| compound | symmetry | functional | WF [eV] |
|---|---|---|---|
| (10-12) Y5AsIrS7 surface | P-3m1 | ML-r²SCAN | 4.17 |